All results below come from a machine-learned surrogate that estimates what the named method would give; none is a calculation or measurement. Some random noise has been added.

Within the ML-estimated HSE06 approximation, the binding energy (cost of moving the two defects far apart, all species neutral) for Sn at a site normally held by Si directly beside the Na-on-Si substitution in Si (Fd-3m) takes the value 1.0 eV.
What does ML-estimated HSE06 give for the pair stabilization energy (energy saved by combining two neutral defects into a neutral complex) of germanium with the Zn-on-Ge substitution sitting right next to one Ni atom in an interstitial position? about 1.0 eV.
Evaluating the neutral-state binding energy for a complex of a single vanadium atom replacing Si and Zr at an interstitial site at nearest-neighbour separation in SiGe with ML-estimated HSE06 gives 1.95 eV.
ML-estimated HSE06 binding energy (separated minus paired, all defects neutral) for Zr occupying one Si site and Y at a site normally held by Ge in adjacent positions in the SiGe, ordered as zinc blende (the real alloy is random) lattice: about 2.6 eV.
In this work, the pair binding strength (energy by which the neutral pair lies below its separate neutral constituents) for the Zr_Ge substitutional defect directly beside substitutional Al in germanium at the ML-estimated HSE06 level is about 0.0 eV.
Next is one Pt atom in an interstitial position paired with one Ni atom in an interstitial position at nearest-neighbour distance in Ge (remark: all defects neutral), where ML-estimated HSE06 puts the binding energy at 0.7 eV.
The pair binding energy (neutral charge states, negative if unbound) that ML-estimated HSE06 assigns to the 1NN complex of a single Sb atom replacing Ge with Cl on a host lattice site in Ge (Fd-3m) is 1.03 eV.
With the ML-estimated HSE06 functional, the attachment energy (one extra neutral interstitial joining a neutral cluster, positive if bound) for Na at an interstitial site bound to a vacancy whose nearest neighbours include four Ge in Si (Fd-3m) works out to 2.14 eV.
